CaNi2O4 (C2/c) | ML-r2SCAN and PBEsol+U | electronic permittivity 8.00
VW4Nb3 (Immm) | ML-DFT-r2SCAN | shear modulus 80 GPa